Learned estimates of DFT results for real and hypothetical materials (not calculations).

Crystal	Space group	Method	Estimated band-gap energy [eV]
PbSO₃F₄	P1	ML-HSE06	3.52